Estimated by a model fitted to DFT

ML-estimated r2SCAN+rVV10 run on F-43m GaN(100) on I-42m Cu2CdSiTe4(001) finished: separation work = 1.77 J/m²